Predictions of a model fitted to DFT for materials that may not exist (not simulated directly).

When CuPdSb4 in P21/c is calculated with ML-DFT (r2SCAN), the free-carrier plasma frequency is 4.2 eV.
We ran ML-DFT (r2SCAN) on Ca2Si3S in P-3m1 and found that its bulk resistivity at room temperature is 49 μΩ·cm.
We ran ML-r2SCAN+rVV10 on the tetragonal Ta3B2(100)/cubic Al(111) interface (remark: this method failed a lab check) and found that its work of separation W_sep is 3.8 J/m2.
When W in dilute solid solution in silver in C2/m is calculated with ML-r2SCAN+rVV10, the dissolution energy from the elemental solute is 3.3 eV.
When PdY4N in P21/m is calculated with ML-DFT (r2SCAN), the E_form is -0.9 eV atom⁻¹.
When PtNiSr(10-10) surface in P63/mmc is calculated with ML-DFT (r2SCAN), the γ_surf is 1.2 J/m2.
We ran ML-DFT (r2SCAN) on TaCu2U3(111) surface in Cmmm and found that its E_vac − EF is 3.4 eV.
When the Ge0.90625Si0.09375–Ga0.75In0.25As heterointerface grown on Si0.03125Ge0.96875(110) is calculated with ML-HSE06 with spin–orbit coupling (remark: this method failed a lab check), the CBO (second layer relative to the first layer) is -0.2 eV.